Estimates, from a fitted model

Columns: ML-estimated band gap [eV]; ML-estimated formation enthalpy [eV atom⁻¹]; ML-estimated volume per atom [Å³]; ML-estimated bulk modulus [GPa]
K6Ta0.75Nb3.25S25 = 2.0 -0.91 25 19.3
Mn2Ni3F10 = 6.0 -2.56 11.8 103
V2.7P0.3O5 = 0.56 -2.59 10.3 186
Na7Pd3F13 = 2.9 -2.44 13.4 42.5
Ba0.92Pb0.08F2 = 7.7 -3.99 19.5 57
ZnH10C6Se2 (P21/c) = 3.2 -0.05 11.5 10.5
RbNb2AsS10 = 1.8 -0.74 24 20.1
Rb2AgPO4 (Fddd, #70) = 3.6 -2.05 17.8 38.5
As9Mg5 = 1.5 -0.42 24 41.7
Cs2K2IrO4 = 1.1 -1.44 21 34.5
Al4Ti(SeO)4 = 1.1 -2.19 18.1 48.0
Rh0.15Pd0.85S2 = 0.78 -0.32 18.7 49.7
CuIn0.43Al0.57S2 = 2.4 -0.84 19.6 83
Al0.001Ge0.999 = 0.74 -0.02 23 72
BaCeCuSe3 = 1.7 -1.81 27 46.1
Ta1.5Nb0.5Mo2O11 (R-3m, #166) = 3.0 -2.42 15.8 43.3